formula & symmetry & functional & result \\
\hline
CsBa3Mn4S10 & P4/mmm & ML-r2SCAN meta-GGA & states at Fermi level with spin-orbit coupling 0.226 per eV per atom \\
BAlS2 & C2/m, no. 12 & ML-r2SCAN+rVV10 & gap slope with pressure -109 meV/GPa \\
Zr(TeO3)2 & Pa-3, no. 205 & ML-r2SCAN meta-GGA & formation energy with spin-orbit coupling -1.94 eV/atom \\
K2NbO(P2O7) & P4bm, no. 100 & ML-r2SCAN+U and HSE06 & largest shear d 11.2 pC/N \\
Ca7Fe2Bi2S13 & P-1, no. 2 & ML-HSE06+D3 & estimated least direct gap 2.23 eV \\
ScAg2Cu & Pmmm, no. 47 & ML-r2SCAN meta-GGA & interband ε2 (1 eV) 27.8 \\
AgZn2PSe4 & I-42m, no. 121 & ML-r2SCAN meta-GGA & vibrational free energy (298 K) -37 meV/atom \\
MnFe2Ni2Sn3Rh4 & Fm-3m & ML-r2SCAN meta-GGA & absorption of a small sphere in water (400 to 700 nm) 15.3 μm²/μm³ \\